Learned estimates of DFT results for real and hypothetical materials

ML-r2SCAN+rVV10 run on trigonal ordered Te2Se9Mo1.5W1.5P2 (#156) finished: effective mass of holes = 1.6 m_0